Estimates for ideal, clean interfaces

Within ML-estimated r2SCAN+rVV10, P4mm BaTiO3 (110) grown on Pnma Sr2Sn (100) is found to have a work of separation of 1 J/m².
K (110)/rock salt-type ZrC (110) was studied in ML-estimated r2SCAN+rVV10 (remark: this method has passed no lab check, and failed one on pairs that react), where its work of separation equals 1 J/m².